Surrogate-model predictions

hexagonal lanthanum(III) oxide [#164], (C_La–Nb_La) defect complex
functional: ML-HSE06
binding energy (positive if they attract) (C_La(+1) + Nb_La(+2) → C_La–Nb_La(+3)): 0.8 eV

wurtzite aluminium nitride, (C_N–Be_i) defect complex
functional: ML-estimated HSE06
binding energy (positive if they attract) (C_N(-1) + Be_i(0) → C_N–Be_i(-1)): 0.35 eV

hexagonal germanium oxide, (Ga_Ge–In_Ge) defect complex
functional: ML-estimated HSE06
binding energy (positive if they attract) (Ga_Ge(0) + In_Ge(-1) → Ga_Ge–In_Ge(-1)): 0.56 eV

beta-Ga2O3 [C2/m], Hf on Ga's site next to Si on Ga's site
functional: ML-HSE06
binding energy (positive if they attract) (Fermi level at the host's own trapped hole's level): -0.28 eV

alpha-Al2O3 [R-3c], Cu on Al's site next to Ga on Al's site
functional: surrogate HSE06
binding energy (positive if they attract) (Cu_Al(-1) + Ga_Al(0) → Cu_Al–Ga_Al(-1)): 0.04 eV

monoclinic HfO2 [P21/c], Br on O's site next to interstitial Cu
functional: ML-predicted HSE06
binding energy (positive if they attract) (Br_O(+3) + Cu_i(+2) → Br_O–Cu_i(+5)): -1.06 eV

baddeleyite (zirconium oxide), (Ba_Zr–Sr_Zr) defect complex
functional: estimated HSE06
binding energy (positive if they attract) (Ba_Zr(0) + Sr_Zr(-2) → Ba_Zr–Sr_Zr(-2)): 0.93 eV

diamond cubic Si [Fd-3m], interstitial Co next to interstitial Co
functional: estimated HSE06
binding energy (positive if they attract) (between neutral defects): 0.52 eV

hafnium zirconate [#7], (F_O–Zn_Hf) defect complex, atomically ordered alloy
functional: ML-predicted HSE06
binding energy (positive if they attract) (between neutral defects): 4.85 eV

alpha-quartz silicon dioxide [#154], substitutional Mg impurity at the Si site complexed with vanadium in an interstitial position
functional: ML-estimated HSE06
binding energy (positive if they attract) (Mg_Si(-1) + vanadium_i(+2) → Mg_Si–vanadium_i(+1)): 4.24 eV

diamond (carbon), (Al_C–Mn_i) defect complex
functional: ML-estimated HSE06
binding energy (positive if they attract) (Al_C(0) + Mn_i(+2) → Al_C–Mn_i(+2)): 2.46 eV

wurtzite zinc(II) oxide, (Zr_Zn–Zn_i) defect complex
functional: ML-HSE06
binding energy (positive if they attract) (Zr_Zn(+2) + Zn_i(+2) + 2 e⁻ → Zr_Zn–Zn_i(+2)): -0.63 eV

4H-carborundum, (Pt_C–O_i) defect complex
functional: ML-HSE06
binding energy (positive if they attract) (between neutral defects): 1.5 eV

wurtzite gallium(III) nitride, (Nb_Ga–W_Ga) defect complex
functional: ML-HSE06
binding energy (positive if they attract) (Nb_Ga(+2) + W_Ga(+2) → Nb_Ga–W_Ga(+4)): -1.61 eV

rutile SnO2 [P42/mnm], F on O's site next to Si on Sn's site
functional: surrogate HSE06
binding energy (positive if they attract) (F_O(+1) + Si_Sn(0) → F_O–Si_Sn(+1)): 0.43 eV

zinc-blende GaAs [F-43m], vacancy of Ga next to interstitial Fe
functional: surrogate HSE06
binding energy (positive if they attract) (Fermi level at the valence band's top): 1.03 eV

zinc-blende AlAs [F-43m], Mg on Al's site next to interstitial F
functional: surrogate HSE06
binding energy (positive if they attract) (between neutral defects): 1.63 eV

rhombohedral lanthanum aluminum oxide [#167], (C_O–F_O) defect complex
functional: ML-HSE06
binding energy (positive if they attract) (C_O(-2) + F_O(+1) → C_O–F_O(-1)): 0.55 eV

indium gallium zinc oxide [#10], (Li_Ga–Si_Zn) defect complex, atomically ordered alloy
functional: surrogate HSE06
binding energy (positive if they attract) (Li_Ga(0) + Si_Zn(+2) → Li_Ga–Si_Zn(+2)): 0.47 eV